Estimated by a model fitted to DFT

With ML-r2SCAN+rVV10, we obtain for the TiSe2 (0001)/AgScO2 (0001) interface (remark: this method failed a lab check: work of separation) a W_sep of 1 J m⁻².
Calculations on R-3m Bi(01-12) on P6/mmm YbSi2(11-21) with ML-r2SCAN+rVV10 yield a W_sep of 0.9 J m⁻².
With ML-r2SCAN+rVV10, we obtain for the Cu3NbS4 (100)/Ca2Ta2O7 (100) interface a W_sep of 1 J m⁻².
With ML-r2SCAN+rVV10, we obtain for the Pt (100)/Co2Al9 (001) interface a W_sep of 5.5 J m⁻².